Machine-learning estimates, not calculations

When a complex of Mn at a Hf site and an extra, interstitial H atom in monoclinic HfO2 [P21/c] is calculated with estimated HSE06 (remark: shallow levels aren't counted), the ε(+1/0) − E_V is 1.45 eV.